Estimates for ideal, clean interfaces

When the tetragonal Sn(110)/orthorhombic perovskite BaTiO₃(010) interface is calculated with ML-r2SCAN+rVV10 (remark: this method failed a lab check: work of separation), the work per unit area to separate the interface into two free surfaces is 0.68 J/m².
We ran ML-r2SCAN+rVV10 on the monoclinic Co₂Al₉(101)/rhombohedral NaRhO₂(0001) interface (remark: this method failed a lab check: work of separation) and found that its work per unit area to separate the interface into two free surfaces is 1.31 J/m².
When P-6m2 TaN(11-20) on P6222 NbGe2(0001) is calculated with ML-r2SCAN+rVV10, the work per unit area to separate the interface into two free surfaces is 3.62 J/m².
When the tetragonal TiSb₂(110)/tetragonal LuPO₄(110) interface is calculated with ML-r2SCAN+rVV10 (remark: this method failed a lab check: work of separation), the work per unit area to separate the interface into two free surfaces is 1.14 J/m².